Estimates for ideal, clean interfaces

crystal	theory	work of interfacial separation [J/m2]
Fm-3m YH2(111) on I4/mcm Hf2Si(101)	ML-r2SCAN+rVV10	2.08
Pd$_{3}$Sn(111) [Pm$\bar{3}$m]/Ti$_{2}$GaC(0001) [P6$_{3}$/mmc] junction	ML-r2SCAN+rVV10	4.26